Estimated by a model fitted to DFT

tetragonal TiAl(110)/rhombohedral MoB₂(01-12) stack; estimated r2SCAN+rVV10; work of separation per unit area 4.1 J m-2
tetragonal TaP(001)/hexagonal ZnO(11-20) stack; estimated r2SCAN+rVV10 (remark: this method failed a lab check: work of separation); work of separation per unit area 3 J m-2
tetragonal Ta₂Se(001)/cubic LuS(100) stack; estimated r2SCAN+rVV10; work of separation per unit area 0.8 J m-2
cubic LaTe(100)/tetragonal Cu₂CdGeTe₄(001) stack; estimated r2SCAN+rVV10 (remark: this method failed a lab check: work of separation); work of separation per unit area 1.2 J m-2